Within ML-r²SCAN+rVV10 with HSE06 band edges, the ML TiS3/AuIn2(111) interface (remark: this method failed a lab check) is found to have an n-type Schottky barrier of 0.17 eV. Within ML-r²SCAN+rVV10 with HSE06 band edges, the ML ZrS2/NiAl(110) interface (remark: this method failed a lab check) is found to have an n-type Schottky barrier of 0.39 eV. Within ML-r²SCAN+rVV10 with HSE06 band edges, monolayer GaSe on CuZn(110) (remark: this method failed a lab check) is found to have an n-type Schottky barrier of 0.97 eV. Within ML-r²SCAN+rVV10 with HSE06 band edges, the ML MoSSe (Se side down)/ZrSiS interface (remark: this method failed a lab check) is found to have an n-type Schottky barrier of 1.25 eV. Within ML-r²SCAN+rVV10 with HSE06 band edges, the ML WSi2N4/Ta(100) interface (remark: this method failed a lab check) is found to have an n-type Schottky barrier of 0.24 eV. monolayer MoTe2 on PtTe2 was studied in ML-r²SCAN+rVV10 with HSE06 band edges (remark: this method failed a lab check), where its n-type Schottky barrier equals 0.62 eV. the ML BiOCl/PdTe2 interface was studied in ML-r²SCAN+rVV10 with HSE06 band edges (remark: this method failed a lab check), where its n-type Schottky barrier equals 0.11 eV. the ML MoSe2/VS2 interface was studied in ML-r²SCAN+rVV10 with HSE06 band edges (remark: this method failed a lab check), where its n-type Schottky barrier equals 1.51 eV. Within ML-r²SCAN+rVV10 with HSE06 band edges, the ML PtSe2/Sb(01-12) interface (remark: this method failed a lab check) is found to have an n-type Schottky barrier of 0.59 eV. the ML GeSe/Pd(100) interface was studied in ML-r²SCAN+rVV10 with HSE06 band edges (remark: this method failed a lab check), where its n-type Schottky barrier equals 0.84 eV. Within ML-r²SCAN+rVV10 with HSE06 band edges, the ML WSe2/Cu(110) interface (remark: this method failed a lab check) is found to have an n-type Schottky barrier of 0.63 eV. Within ML-r²SCAN+rVV10 with HSE06 band edges, the ML GaSe/NbSe2 interface (remark: this method failed a lab check) is found to have an n-type Schottky barrier of 2.16 eV. the ML SnSe2/TiN(100) interface was studied in ML-r²SCAN+rVV10 with HSE06 band edges (remark: this method failed a lab check), where its n-type Schottky barrier equals 0.01 eV. the ML GeS/In(001) interface was studied in ML-r²SCAN+rVV10 with HSE06 band edges (remark: this method failed a lab check), where its n-type Schottky barrier equals 0.85 eV. monolayer HfSe2 on Ru(10-10) was studied in ML-r²SCAN+rVV10 with HSE06 band edges (remark: this method failed a lab check), where its n-type Schottky barrier equals 0.32 eV. the ML h-BN/NbSe2 interface was studied in ML-r²SCAN+rVV10 with HSE06 band edges (remark: this method failed a lab check), where its n-type Schottky barrier equals 3.99 eV. Within ML-r²SCAN+rVV10 with HSE06 band edges, the ML MoTe2/CoSi2(111) interface (remark: this method failed a lab check) is found to have an n-type Schottky barrier of 1.08 eV. the ML SnO/TaS2 interface was studied in ML-r²SCAN+rVV10 with HSE06 band edges (remark: this method failed a lab check), where its n-type Schottky barrier equals 3.28 eV. the ML SnSe2/CoSi2(110) interface was studied in ML-r²SCAN+rVV10 with HSE06 band edges (remark: this method failed a lab check), where its n-type Schottky barrier equals 0.29 eV. Within ML-r²SCAN+rVV10 with HSE06 band edges, monolayer h-BN on In(001) (remark: this method failed a lab check) is found to have an n-type Schottky barrier of 2.61 eV. Within ML-r²SCAN+rVV10 with HSE06 band edges, the ML TiS3/Zr(10-10) interface (remark: this method failed a lab check) is found to have an n-type Schottky barrier of -0.04 eV. Within ML-r²SCAN+rVV10 with HSE06 band edges, the ML arsenene/Pb(100) interface (remark: this method failed a lab check) is found to have an n-type Schottky barrier of 0.62 eV. Within ML-r²SCAN+rVV10 with HSE06 band edges, monolayer InSe on Ni(100) (remark: this method failed a lab check) is found to have an n-type Schottky barrier of 0.58 eV. the ML ZrSe3/As(01-12) interface was studied in ML-r²SCAN+rVV10 with HSE06 band edges (remark: this method failed a lab check), where its n-type Schottky barrier equals 0.41 eV.